Properties predicted by machine learning for possibly hypothetical materials (not first-principles results).

When SrMg2BiAs in P3m1 is calculated with ML-r²SCAN+rVV10 (remark: without LO-TO splitting), the maximum zone-center phonon frequency (no LO-TO splitting) is 254 cm-1.
When LiLa8Mn2ScV3O15 in P1, triclinic is calculated with ML-r²SCAN+U, the formation energy per atom is -3.0 eV/atom.
We ran ML-r²SCAN+rVV10 on non-crystalline Mo–As–Se–S (30 at.% Mo, 8 at.% As, 32 at.% Se and 30 at.% S) (remark: a learned potential made the glass) and found that its Young's modulus E is 44 GPa.
When MoB on BAs(001) is calculated with ML-r2SCAN, the specific interface energy γi is 2.0 J m⁻².
When SrAu10Ge2 in Fmmm is calculated with ML-HSE06, the predicted Eg is 0.0 eV.
We ran ML-HSE06 + spin-orbit coupling on the junction between AlxGa1−xN (x = 0.8125) and InxAl1−xN (x = 0.25), coherently strained to (0001)-oriented AlN (remark: this method failed a lab check) and found that its CBM of the second layer relative to the first layer is -1.1 eV.
We ran ML-r²SCAN with hybrid band edges on amorphous Be0.5Hf0.5O0.91N0.39 on 4H-SiC (remark: a learned potential made the glass; this method failed a lab check) and found that its conduction band offset (barrier for electrons) is 0.5 eV.
We ran ML-r²SCAN with HSE06's shift on non-crystalline BiGeOx (Bi:Ge = 88:12) (remark: a learned potential made the glass; this method failed a lab check) and found that its predicted optical gap E_opt from Tauc extrapolation is 3.2 eV.
When the (10-13) face of Mo2Ga5 in P63/mmc, hexagonal is calculated with ML-RPBE, the H adsorption energy (RPBE) is -0.3 eV.
When R-3m CuCrO2(01-12) on Pn-3m SiC2N4(100) is calculated with ML-r²SCAN+rVV10 with HSE06 band edges, the VBM of the film relative to the substrate is 1.0 eV.
We ran ML-r2SCAN on Ag2CuIn8 in P-3, trigonal and found that its G-modulus is 12 GPa.
When the (10-1) face of Cu2Te2O5Br2 in Cm, monoclinic is calculated with ML-r2SCAN, the E_surf is 0.3 J m⁻².
When non-crystalline GaMgOx (Ga:Mg = 52:48) is calculated with ML-r²SCAN with HSE06's shift (remark: a learned potential made the glass; this method failed a lab check), the predicted optical gap E_opt from Tauc extrapolation is 3.6 eV.
We ran ML-r²SCAN+rVV10 on the Sn2S3 (001)/Co3O4 (100) interface (remark: this method failed a lab check) and found that its W_sep is 1.2 J m⁻².
We ran ML-r2SCAN on Li2CuAl in F-43m, cubic and found that its electrical resistivity at 300 K is 6 uOhm cm.
When the PdSn3/BeTe (001) interface is calculated with ML-r²SCAN with HSE06 band edges (remark: this method failed a lab check), the electron injection barrier is 1.8 eV.
When the (011) surface of POH3 in P21/c is calculated with ML-r²SCAN+rVV10, the E_surf is 0.1 J m⁻².
We ran ML-r²SCAN+rVV10 on non-crystalline TiAlTaOx (Ti:Al:Ta = 39:36:25) (remark: a learned potential made the glass) and found that its density (d) is 5.0 g/cm^3.
We ran ML-r²SCAN with HSE06's shift on non-crystalline Y–Zn–Sb (48 at.% Y, 6 at.% Zn and 46 at.% Sb) (remark: a learned potential made the glass; this method failed a lab check) and found that its predicted optical gap E_opt from Tauc extrapolation is 1.8 eV.
We ran ML-r²SCAN+D3 on non-crystalline Ge–Sb–Te (8 at.% Ge, 29 at.% Sb and 63 at.% Te) (remark: a learned potential made the glass) and found that its formation energy is 0.0 eV/atom.
When SrN6 (001) on top of Ag2BaSnS4 (100) is calculated with ML-r²SCAN+rVV10 with HSE06 band edges, the VBM of the film relative to the substrate is -2.3 eV.
When CuZn (110) bonded to tetragonal zirconia-structured ZrO2 (001) is calculated with ML-r²SCAN+rVV10 with HSE06 band edges, the electron injection barrier is 1.1 eV.
We ran ML-r2SCAN on AgCaTiTaO6 in Pc and found that its G-modulus is 77 GPa.
When Ir8Mg in I4/mmm, tetragonal is calculated with ML-r2SCAN, the B0 is 312 GPa.